Predictions of a model fitted to DFT for materials that may not exist (not simulated directly)

1. film of Ir(111) on Li2SiO3(100): ML-r²SCAN+rVV10 with HSE06 band edges Schottky barrier to the conduction band 4.31 eV
2. amorphous Al0.66Y0.21Zr0.13OxNy (N/(N+O) = 0.47): ML-r²SCAN+rVV10 (remark: a learned potential made the glass) ΔE_f -2.45 eV atom⁻¹
3. NiZrGe (No. 62): ML-r2SCAN (remark: without LO-TO splitting) highest Γ-point phonon frequency 278 1/cm
4. amorphous Si79Dy11Al10 oxynitride with 29% N: ML-r2SCAN (remark: a learned potential made the glass) predicted electronic gap counting tail states 3.62 eV
5. V2PbBaO7 (No. 62), Pb vacancy hopping, ion charge: 2, path: the easiest: ML-r²SCAN on a learned potential's paths E_mig 1.50 eV
6. Zr (P63/mmc), dilute Sn solute: ML-r2SCAN impurity solution energy relative to its pure element -1.29 eV
7. La4Ge5O2S12 (No. 38): ML-r2SCAN effective mass of a hole (m*_h) 2.07 m_e
8. SrFe4Si12 (Im-3): ML-r2SCAN (remark: without LO-TO splitting) highest Γ-point phonon frequency 418 1/cm